Nb3Ru/amorphous Al2O3 interface, with 7 O/nm² at the interface; ML-r²SCAN (remark: a learned potential made the glass; this method failed a lab check); effective work function of the metal on the dielectric 4.50 eV
YNaO2 (space group R-3m, #166); ML-r²SCAN; electron effective mass m* 0.60 m_0